Estimates from a network trained on simulations for materials that may not exist (not calculations)

Ti12Ag3N7 in C2/m
functional: ML-r²SCAN
bulk modulus B0: 185 GPa

amorphous Ta47Hf30Si23 oxynitride with 10% N
functional: ML-r²SCAN+rVV10
remark: a learned potential made the glass
density (d): 7.1 g cm⁻³

MoB4 in Pnnm
functional: ML-r²SCAN
average linear thermal expansivity at T = 300 K: 5 10⁻⁶/K

K2CoV2O7 in P-42_1m
functional: ML-r²SCAN+U
remark: without LO-TO splitting
highest phonon wavenumber at q = 0 (without LO–TO splitting): 958 1/cm

amorphous As83Ca10Ta7 oxide
functional: ML-r²SCAN
remark: a learned potential made the glass
formation energy per atom (ΔEf): -2.0 eV/atom

InGa2N3 in Cmc2_1, chromium-for-gallium substitution (Cr(Ga))
functional: ML-HSE
remark: further charges may be stable
(1+/0) donor level above the valence band: 1.8 eV

Li3Pd7P4 in C2/m
functional: ML-r²SCAN
bulk resistivity at room temperature: 63 micro-ohm cm

NiTe2 contact to 1L MoTe2
functional: ML-r²SCAN+rVV10 with HSE06 band edges
remark: this method failed a lab check
n-type Schottky barrier height: 0.7 eV

Ba2Si(BF4)2F6 in P2_1
functional: ML-r²SCAN
estimated electronic band gap: 7.7 eV

FrLaCdS3 in Cmcm
functional: ML-r²SCAN+rVV10
average electron effective mass: 0.4 m₀

Os(0001)/anti-CdI2-type Nb2C(01−12)
functional: ML-r²SCAN+rVV10
remark: this method failed a lab check
work of interfacial separation per unit area: 4.3 J/m²

BeV2O6(010) in P-1
functional: ML-r²SCAN+U
IP: 8.8 eV

amorphous Si–H (55 at.% Si and 45 at.% H, 1.839 g/cc)
functional: ML-r²SCAN
remark: a learned potential made the glass
low-frequency dielectric constant: 9

Sr3Cu2O5(011) in Immm, from the bulk band edges
functional: ML-HSE
IP: 4.0 eV

KF(100) [Fm-3m] on BiFeO3(11-20) [R3c]
functional: ML-r²SCAN+rVV10 with HSE06 band edges
valence-band edge of KF above that of BiFeO3: -2.6 eV

AlAs0.375Sb0.625/In0.4375Al0.5625As on AlAs0.375Sb0.625(001)
functional: ML-HSE06 + spin-orbit coupling
remark: this method failed a lab check
conduction-band edge of In0.4375Al0.5625As above that of AlAs0.375Sb0.625: -0.4 eV

amorphous Ta0.72Bi0.25Hf0.03O2.235
functional: ML-r²SCAN+rVV10
remark: a learned potential made the glass
formation energy per atom (E_form): -2.7 eV/atom

KTl2BSe3(100) in P2_1/m, from the bulk band edges
functional: ML-r²SCAN+rVV10
IP: 4.3 eV

Ga(010)/X2 oxyorthosilicate-type Y2SiO5(001)
functional: ML-r²SCAN+rVV10 with HSE06 band edges
n-type Schottky barrier height: 3.0 eV

Ti5W2(110) in I4/mmm
functional: ML-r²SCAN
γ_surf: 2.2 J/m²

amorphous W0.72La0.21Ta0.07O2.65
functional: ML-r²SCAN+rVV10
remark: a learned potential made the glass
density (d): 5.9 g cm⁻³

BaWO4 in P2_1/c, potassium-for-barium substitution (K(Ba))
functional: ML-r²SCAN with HSE06 band edges
remark: further charges may be stable
(0/1-) acceptor level above the valence band: 1.2 eV

amorphous Ge69Si24Y7 oxide
functional: ML-r²SCAN with HSE06's shift
remark: a learned potential made the glass; this method failed a lab check
estimated band gap energy by the Tauc method: 5.1 eV

CdC12N2H10Cl2(1-11) in P-1, from the bulk band edges
functional: ML-r²SCAN+rVV10
IP: 6.5 eV

Ti3Ir on ZnS(110)
functional: ML-r²SCAN
γ_int: -0.2 J/m²

amorphous ScSiYAlOxNy (Sc:Si:Y:Al = 39:25:25:11, O:N = 60:40)
functional: ML-r²SCAN
remark: a learned potential made the glass
formation energy per atom (ΔEf): -2.6 eV/atom

C18H12Br2O2(111) in P2_1, from the bulk band edges
functional: ML-HSE
IP: 6.1 eV

KBaF3 in C2/m
functional: ML-r²SCAN
effective mass of holes: 10 m₀

C20H38N2O8 in P-1
functional: ML-r²SCAN+rVV10
effective mass of holes: 10 m₀

V5Mo4Co in Cmmm
functional: ML-r²SCAN
plasma energy ħω_p: 4.9 eV

interface of Cd0.5625Zn0.4375Se with AlAs, pseudomorphic on GaAs(001)
functional: ML-HSE06 + spin-orbit coupling
remark: this method failed a lab check
conduction-band edge of AlAs above that of Zn0.4375Cd0.5625Se: 0.6 eV

amorphous SiAlYTiOxNy (Si:Al:Y:Ti = 57:27:12:4, O:N = 64:36)
functional: ML-r²SCAN
remark: a learned potential made the glass
estimated band gap including tail states: 2.7 eV